Learned estimates of DFT results

formula  space group  method  estimated band gap [eV]
Mo2Nb2O11  R32  ML-DD-r²SCANH with spin-orbit coupling  4.46
MnNOF₄  P2₁/m, no. 11  ML-hybrid DFT (HSE06)  3.26
PbMg8Zn8Be15Se32  P-4  ML-HSEsol  1.73
Ba₅SnZn₂  I4/mcm, no. 140  ML-hybrid DFT (HSE06)  0.00
BaCr₂(SeO₃)₄  P2/m, no. 10  ML-hybrid DFT (HSE06)  4.61
RbLiPaS3  Cmcm  ML-hybrid DFT (HSE06)  2.52
Mn₃C₆N₈S₃  P-6, no. 174  ML-hybrid DFT (HSE06)  2.88
Be₂TeSe  I-42d, no. 122  ML-hybrid DFT (HSE06)  2.97